Surrogate-model predictions

Compound  Space group  System  Functional  Remark  Result
zinc-blende ZnS  -  In at a site normally held by Zn next to a single H interstitial  surrogate HSE06  shallow levels aren't counted  energy of the +2/0 transition above the valence band top 1.55 eV
rock-salt MgO  -  Ni atom at an interstitial site with charge +1  surrogate r2SCAN  -  rate-limiting migration barrier 0.43 eV
SnO2  P42/mnm  W on Sn moving with a neighbouring V_Sn with charge -4, rutile  ML-r2SCAN  -  long-range migration barrier 3.57 eV
wurtzite ZnO  -  Zn_i defect immediately neighbouring the Hf-on-Zn substitution  ML-HSE06  -  binding energy for Hf_Zn(+2) + Zn_i(+2) + 2 e⁻ → Hf_Zn–Zn_i(+2) -0.7 eV